Surrogate-model predictions

## θ-Al2O3, -2 state of S_O–V_O pair
estimated r2SCAN results
migration barrier: 4.57 eV

## Si3N4 (P63/m), Se_int(0), β-phase
surrogate r2SCAN results
migration barrier: 0.26 eV

## cuprite Cu2O, B in interstitial configuration carrying total charge +1
ML-estimated r2SCAN results
diffusion barrier: 1.07 eV

## SiC (P63mc), Ru on interstitial sites in charge state +3, 4H
estimated r2SCAN results
diffusion barrier: 2.77 eV

## ZrO2, Ni(Zr) diffusing via V(Zr) with charge +2, monoclinic
ML-predicted r2SCAN results
migration barrier: 2.79 eV

## GeO2 (P3121), interstitial As atoms with charge +1, α-quartz
surrogate r2SCAN results
energy barrier for diffusion (excluding formation): 0.87 eV

## Ga2O3, interstitial Fe with charge +1, β-phase
ML-predicted r2SCAN results
activation energy for migration: 0.13 eV

## CdTe (F-43m), S_Te–V_Te pair carrying total charge -2, zinc-blende
estimated HSE06 results
migration barrier: 1.88 eV

## Ge, interstitial Sb, q = -1, diamond-cubic
estimated HSE06 results
kinetic barrier to long-range diffusion: 0.89 eV

## YF3 (Pnma), interstitially diffusing W carrying total charge +3, orthorhombic
surrogate r2SCAN results
migration barrier: 2.02 eV

## SnO2 (P42/mnm), +1 state of the Ga interstitial, rutile
ML-predicted r2SCAN results
energy barrier for diffusion (excluding formation): 0.45 eV

## HfO2 (Pca21), vacancy-mediated N_O (V_O partner) in charge state 0, polar orthorhombic
ML-HSE06 results
migration barrier: 2.21 eV

## zinc-blende ZnTe, He interstitial in charge state 0
surrogate r2SCAN results
migration enthalpy: 0.66 eV

## CaF2, Au(i)^+2, fluorite-type
ML-r2SCAN results
migration enthalpy: 1.91 eV

## wurtzite ZnO, B in interstitial configuration in charge state -1
ML-estimated r2SCAN results
diffusion barrier: 1.29 eV

## α-quartz SiO2, mobile interstitial Cu carrying total charge +2
ML-predicted HSE06 results
diffusion barrier: 0.1 eV